the La₂SiO₅(010) [P2₁/c]/WSe₂(0001) [P6₃/mmc] interface was studied in ML-r²SCAN+rVV10 with HSE06 band edges, where its barrier height for holes going from La₂SiO₅ to WSe₂ equals -1.8 eV.

the CsPbBr₃(100) [Pm3̄m]/RbH(100) [Fm3̄m] interface was studied in ML-r²SCAN+rVV10 with HSE06 band edges, where its barrier height for holes going from CsPbBr₃ to RbH equals 1.3 eV.

Within ML-r²SCAN+rVV10 with HSE06 band edges, Pnma CaTiO3(010) on F-43m InP(111)A, fit 2 is found to have a barrier height for holes going from CaTiO₃ to InP of -2.5 eV.

Within ML-r²SCAN+rVV10 with HSE06 band edges, the As₂O₅(100) [P2₁2₁2₁]/InGaO₃(101̄2) [P6₃/mmc] interface is found to have a barrier height for holes going from As₂O₅ to InGaO₃ of -0.6 eV.

the WSe₂(0001) [P6₃/mmc]/SrMg₂As₂(0001) [P3̄m1] interface, fit 3 was studied in ML-r²SCAN+rVV10 with HSE06 band edges, where its barrier height for holes going from WSe₂ to SrMg₂As₂ equals -0.8 eV.

the Ba₃W₂O₉(112̄3) [R3̄c]/ZnSe(110) [F4̄3m] interface was studied in ML-r²SCAN+rVV10 with HSE06 band edges, where its barrier height for holes going from Ba₃W₂O₉ to ZnSe equals -2.5 eV.

the GaAs(111)A [F4̄3m]/Ca₂SnO₄(010) [Pbam] interface was studied in ML-r²SCAN+rVV10 with HSE06 band edges, where its barrier height for holes going from GaAs to Ca₂SnO₄ equals 2.8 eV.

the LuVO₄(100) [I4₁/amd]/B(101̄1) [R3̄m] interface was studied in ML-r²SCAN+rVV10 with HSE06 band edges, where its barrier height for holes going from LuVO₄ to B equals -3.8 eV.